Rough figures, taken from calculations and perturbed at random

Compound; Space group; System; Theory; Remark; (+/0) CTL above the VBM [eV]
monoclinic ZrO2; P21/c; Y on Zr's site next to Y on Zr's site; approximate DFT-HSE06; the host may rearrange around Y_Zr–Y_Zr(+1); -0.03